Estimated by a model fitted to DFT

ML-hybrid DFT (HSE06) run on 4H-SiC [P63mc], Hf on C's site next to Zn on Si's site (remark: shallow levels aren't counted) finished: (−1/−2) charge transition level above the VBM = 2.87 eV
surrogate hybrid DFT (HSE06) run on diamond (carbon), complex of substitutional magnesium and substitutional zinc finished: pairing energy (positive if bound) for Mg_C[0] + Zn_C[−1] ⇌ (Mg_C-Zn_C)[−1] = 5.71 eV
ML-predicted hybrid DFT (HSE06) run on low quartz (silica), complex of copper incorporated on the silicon sublattice and rhenium incorporated on the silicon sublattice finished: pairing energy (positive if bound) for Cu_Si[0] + Re_Si[+2] ⇌ (Cu_Si-Re_Si)[+2] = 2.27 eV
ML-predicted hybrid DFT (HSE06) run on gallium arsenide (GaAs), complex of an arsenic-on-gallium antisite and germanium incorporated on the gallium sublattice finished: pairing energy (positive if bound) for neutral defects = 0.08 eV